Surrogate-model predictions

Within ML-predicted r²SCAN+rVV10, Cmcm TlI(001) on R-3m RbLuSe2(10-14) is found to have a work of separation W_sep of 0.5 J/m2.

Within ML-predicted r²SCAN+rVV10, a tetragonal V3S (110)/cubic BP (100) stack (remark: this method failed a lab check: work of separation) is found to have a work of separation W_sep of 3.6 J/m2.

Within ML-predicted r²SCAN+rVV10, the Ba (110)/SnO2-terminated cubic perovskite-structured BaSnO3 (001) interface (remark: this method failed a lab check: a work of adhesion's change between two substrates) is found to have a work of separation W_sep of 2.9 J/m2.

Within ML-predicted r²SCAN+rVV10, P63mc AlN(10-10) on Cmc21 Si2N2O(110) is found to have a work of separation W_sep of 1.9 J/m2.

Within ML-predicted r²SCAN+rVV10, the Zr (0001)/B-terminated aluminium diboride-structured NbB2 (0001) interface (remark: this method has passed no lab check, and failed one on pairs that react) is found to have a work of separation W_sep of 7.1 J/m2.

Within ML-predicted r²SCAN+rVV10, P21/m TaS3(10-1) on Cmcm ZrSi2(010) is found to have a work of separation W_sep of 2 J/m2.

a cubic MgAu (111)/orthorhombic BaNb2O6 (021) stack was studied in ML-predicted r²SCAN+rVV10 (remark: this method failed a lab check: work of separation), where its work of separation W_sep equals 1 J/m2.

Within ML-predicted r²SCAN+rVV10, Fm-3m Rh(111) on Pm-3m FeCo(110) is found to have a work of separation W_sep of 5.2 J/m2.